Approximate values: calculated results with some random noise added.

With the approximate HSE06 functional, the binding energy (positive if they attract) (between neutral defects) for the Ga–Sn complex (GaZn–SnGa) in InGaZnO₄ (P2/m, an ordered alloy) works out to 0.15 eV.
Estimated binding energy (positive if they attract) (between neutral defects) for the N–S complex (NC–SC) in 4H-SiC (approximate HSE06): 1.0 eV.
Entry for Ge on Si's site next to Ge on Si's site in 4H-SiC (P63mc): approximate HSE06 binding energy (positive if they attract) (between neutral defects) = 0.38 eV.
Based on approximate HSE06, the binding energy (positive if they attract) (between neutral defects) for the Ti–vacancy complex (TiHf–VO) in zircon-type HfSiO₄ is estimated at 0.63 eV.
